compound & functional & electron barrier [eV] \\
\hline
Al(001) on Sr-ended SrHfO3(101) (orthorhombic perovskite structure) & ML-r2SCAN+rVV10 with HSE06 band edges & 1.47 \\
Au(001) on Mg-ended KMgF3(001) (cubic perovskite structure) & ML-r2SCAN+rVV10 with HSE06 band edges & 5.30 \\
Sr(111)/LaInO$_{3}$(010) (orthorhombic perovskite type) & ML-r2SCAN+rVV10 with HSE06 band edges & 1.03 \\
Cr(110)/MgO(110) (rock salt type) & ML-r2SCAN+rVV10 with HSE06 band edges & 2.53 \\
Rh(111)/Al$_{2}$O$_{3}$(11−20) (corundum structure) & ML-r2SCAN+rVV10 with HSE06 band edges & 3.72 \\
Sb(0001)/YF$_{3}$(010) (β-YF3 type) & ML-r2SCAN+rVV10 with HSE06 band edges & 3.97 \\
Mo(110)/SrF$_{2}$(110) (fluorite type) & ML-r2SCAN+rVV10 with HSE06 band edges & 3.02 \\
Ir(001) on PbF2(110) (fluorite structure) & ML-r2SCAN+rVV10 with HSE06 band edges & 2.92 \\